Surrogate-model predictions

crystal  theory  remark  work of separation (WoS) [J/m^2]
NdPt2 (100) deposited on Cu6Sn5 (001)  surrogate r²SCAN+rVV10  -  2.7
Nb4AlC3 (0001) deposited on InP (111)A  surrogate r²SCAN+rVV10  this method failed a lab check: work of separation  3.1